ML estimates

Ti4GaN2 [Cmcm] | ML-r²SCAN | free-carrier plasma energy without interband screening: 3.14 eV
AlZn₂Mg₃ [Fd3̄m, #227] | ML-r²SCAN | free-carrier plasma energy without interband screening: 4.49 eV
Y₃B₈Rh₉N₄ [Pmmm, #47] | ML-r²SCAN | free-carrier plasma energy without interband screening: 3.18 eV
InZn₂V₆Ti₈Sc₂ [Cmmm, #65] | ML-r²SCAN | free-carrier plasma energy without interband screening: 1.99 eV
CoFeV₂P₂ [Pmc2₁, #26] | ML-r²SCAN | free-carrier plasma energy without interband screening: 0.99 eV
AlNbY₃ [Pm3̄m, #221] | ML-r²SCAN | free-carrier plasma energy without interband screening: 3.06 eV
CoFeZrYSi [Pbcm, #57] | ML-r²SCAN | free-carrier plasma energy without interband screening: 2.15 eV
ZrPo₂Te₃ [P4/nbm, #125] | ML-r²SCAN | free-carrier plasma energy without interband screening: 2.47 eV
YRu2IrC [P4/mmm] | ML-r²SCAN | free-carrier plasma energy without interband screening: 4.42 eV
Au₃Rh₂Ni₂La₄Ca [P2/m, #10] | ML-r²SCAN | free-carrier plasma energy without interband screening: 2.98 eV
LaYZn4AgRh [C2/m] | ML-r²SCAN | free-carrier plasma energy without interband screening: 3.62 eV
In₄Mg₃Ba₂ [Cmce, #64] | ML-r²SCAN | free-carrier plasma energy without interband screening: 3.04 eV
Al₃Zn₂Y [C2/m, #12] | ML-r²SCAN | free-carrier plasma energy without interband screening: 4.27 eV
CrSc₆S₈ [I4/mmm, #139] | ML-r²SCAN+rVV10 | free-carrier plasma energy without interband screening: 3.83 eV
Mg₆Rh₅Ru [Immm, #71] | ML-r²SCAN | free-carrier plasma energy without interband screening: 6.12 eV
Ir₁₈Nb₃TiTa₂ [P4/mmm, #123] | ML-r²SCAN | free-carrier plasma energy without interband screening: 5.02 eV